Neural-network predictions:

ML-HSE06 hybrid DFT predicts that orthorhombic Sr2YFe2InO7 in No. 46 has a reflectance in the transparent region below the gap of 0.116.
ML-HSE06 hybrid DFT predicts that Sn2TeSe5S in Pca21 has a reflectance in the transparent region below the gap of 0.283.
ML-r2SCAN meta-GGA predicts that BiOS in I4/mmm has a reflectance in the transparent region below the gap of 0.247.
ML-r2SCAN and PBEsol+U predicts that triclinic Ba9Sn11O30 in No. 1 has a reflectance in the transparent region below the gap of 0.151.
ML-r2SCAN and r2SCAN+rVV10 predicts that tetragonal MgHg2Cd2S5 in No. 119 has a reflectance in the transparent region below the gap of 0.185.
ML-r2SCAN meta-GGA predicts that Mg3HfZr2N6 in C2/m has a reflectance in the transparent region below the gap of 0.215.
ML-HSE06 hybrid DFT gives ScCoMo2N6F5 in P21/m a reflectance in the transparent region below the gap of 0.101.
ML-r2SCAN meta-GGA predicts that monoclinic BeN2 in No. 15 has a reflectance in the transparent region below the gap of 0.148.
ML-HSE06 hybrid DFT gives orthorhombic CdGeAsP in No. 24 a reflectance in the transparent region below the gap of 0.289.
ML-HSE06 hybrid DFT gives orthorhombic AlNbO4 in No. 60 a reflectance in the transparent region below the gap of 0.138.
ML-HSE06 hybrid DFT gives orthorhombic BeBr2 in No. 72 a reflectance in the transparent region below the gap of 0.072.
ML-HSE06 hybrid DFT gives monoclinic AgAlP2O7 in No. 14 a reflectance in the transparent region below the gap of 0.0632.
ML-HSE06 hybrid DFT predicts that orthorhombic BeZnTe2 in No. 38 has a reflectance in the transparent region below the gap of 0.202.
ML-HSE06 hybrid DFT gives rhombohedral W3ZrO6 in No. 148 a reflectance in the transparent region below the gap of 0.203.
ML-HSE06 hybrid DFT gives triclinic Ca7Al7PdF37 in No. 2 a reflectance in the transparent region below the gap of 0.0307.
ML-HSE06 hybrid DFT predicts that triclinic Na2CaN2O7 in No. 2 has a reflectance in the transparent region below the gap of 0.0398.
ML-r2SCAN and r2SCAN+rVV10 predicts that tetragonal MgCdS2 in No. 117 has a reflectance in the transparent region below the gap of 0.131.
ML-HSE06 hybrid DFT gives monoclinic LiN3 in No. 12 a reflectance in the transparent region below the gap of 0.0614.
ML-r2SCAN+U and HSE06 gives tetragonal LaSO4 in No. 125 a reflectance in the transparent region below the gap of 0.080.
ML-r2SCAN and r2SCAN+rVV10 gives rhombohedral Sr2TePo in No. 166 a reflectance in the transparent region below the gap of 0.171.
ML-r2SCAN+U+rVV10 and HSE06 gives triclinic Co7CO6F10 in No. 1 a reflectance in the transparent region below the gap of 0.105.
ML-HSE06 hybrid DFT gives tetragonal NdLu2O4Cl in No. 123 a reflectance in the transparent region below the gap of 0.099.
ML-HSE06 hybrid DFT predicts that spinel Sc2MnSe4 has a reflectance in the transparent region below the gap of 0.199.
ML-HSE06 hybrid DFT predicts that orthorhombic BaGd2O4 in No. 62 has a reflectance in the transparent region below the gap of 0.110.